Estimates for ideal, clean interfaces

formula & theory & work of separation [J m⁻²] \\
\hline
D022 NbGa3(101) on monoclinic MoO2(10-1) & ML-predicted r2SCAN+rVV10 & 2.5 \\
hexagonal Cr2AlC(10-10) on cubic Pd3Sn(110) & ML-predicted r2SCAN+rVV10 & 2.6 \\
Pbam Pb3O4(100) on Fm-3m GeTe(110) & ML-predicted r2SCAN+rVV10 & 0.5 \\
orthorhombic MgSiN2(100) on cubic KBr(100) & ML-predicted r2SCAN+rVV10 & 0.4 \\